We used a machine-learned model to estimate what the named method would give for every value below; these are not calculations or measurements. Some random noise has been added.

The binding energy Eb (positive = bound) for neutral pair from neutral constituents that estimated HSE assigns to iron in an interstitial position complexed with a hafnium atom occupying a germanium lattice site in zinc-blende Si0.5Ge0.5 (atomically ordered alloy) is 1.5 eV.
Evaluating the interfacial work of separation for an overlayer of Ag(111) on TiN(110) (rock salt type) with O at a dose of 3.3e14 cm^-2 at the buried interface (remark: this method has passed no lab check, and failed one on pairs that react) with estimated r2SCAN+rVV10 gives 0.92 J m⁻².
The estimated HSE number for the association energy (neutral defects, positive = bound) of a defect pair of Sc-site Si and the O vacancy in cubic O₃Sc₂ (Ia3̄) is 0.0 eV.
The estimated r2SCAN+rVV10 result for the relaxed work of separation (cost per unit area of detaching the film, with the impurity on the more favourable face) of the Sn(100)/TaN(101̄0) (tungsten carbide structure) interface with 1.25 ML of Cl (remark: this method has passed no lab check, and failed one on pairs that react) is 1.0 J m⁻².
Within the estimated r²SCAN approximation, the interfacial dopant segregation energy for the ScSi/Si(111) interface with Hf at an interstitial site (remark: an idealized interface) takes the value about -1.9 eV.
According to estimated HSE, the binding energy (positive if they attract) (between neutral defects) for the fluorine–tantalum complex (Fᵢ–Ta_Si) in 4H-SiC equals 3.1 eV.
Applied to an interstitial Sc atom in the interfacial region of Nb₃In/Si(111) (remark: an idealized interface), estimated r²SCAN gives the minimum segregation energy (interface minus semiconductor interior, at the most favourable site) as about -2.57 eV.
The predicted binding energy (cost of moving the two defects far apart, all species neutral) for monolayer MoS₂ with an adsorbed W atom sitting right next to an extra Ti atom on the monolayer, using estimated HSE, is 2.8 eV.
According to estimated HSE, the binding energy for neutral defects (energy cost of separating the pair) for Na_{i}-V_{Si} in diamond cubic Si equals 1.8 eV.
For the Fe_{Si}-Cr_{Si} complex in Si-I, estimated HSE gives the binding energy (positive if they attract) (between neutral defects) as 1.7 eV.
Q: What is the estimated r²SCAN interfacial work of separation (both surfaces relaxed, impurity retained by the one that binds it more strongly) for the Pd(001)/O-terminated PtCoO₂(0001) (delafossite type) junction incorporating a sheet density of 4.9e14 H atoms per cm² (remark: not checked against measurements)? A: about 0.8 J m⁻².
Here the energy of segregation (dopant at the optimal interface site minus dopant in the semiconductor) for an interstitial Ti atom at the interface of SiGe(110) with an overlayer of Zr₅Ge₃ (remark: an idealized interface) is given by estimated r²SCAN as -1.36 eV.
The estimated r2SCAN+rVV10 result for the relaxed work of separation (cost per unit area of detaching the film, with the impurity on the more favourable face) of the Cu(111)/Sr-terminated SrMoO₃(001) (cubic perovskite type) junction incorporating an amount of H equivalent to 1/4 ML (remark: this method has passed no lab check, and failed one on pairs that react) is about 1.32 J m⁻².
Applied to an interstitial Cu atom at an interface site in the NbS/Si(001) stack (remark: an idealized interface), estimated r²SCAN gives the segregation energy per atom (most stable interface position minus a position inside the semiconductor) as about -1.0 eV.
Applied to Ir(111)/ZrO₂(001) (baddeleyite structure) with B at a coverage of 1/2 ML between film and substrate (remark: this method failed a lab check: a work of adhesion's change between two substrates), estimated r2SCAN+rVV10 gives the relaxed film-substrate work of separation as 2.35 J m⁻².
As for the Pd_Si–Pdᵢ center in diamond cubic Si (Fd3̄m), the Eb (positive if bound) for neutral pair from neutral constituents with estimated HSE comes out at 1.7 eV.
Result for vanadium on the Si site next to the Li interstitial in zincblende Si0.5Ge0.5 (atomically ordered alloy), estimated HSE level, E_b (neutral pair from neutral constituents, positive if bound): 0.9 eV.
The estimated r²SCAN result for the interface segregation energy (referenced to the dopant inside the semiconductor, negative if the best interface site attracts it) of the B_i defect placed at the Hf₅Ge₃-on-Si(001) interface (remark: an idealized interface) is -3.3 eV.
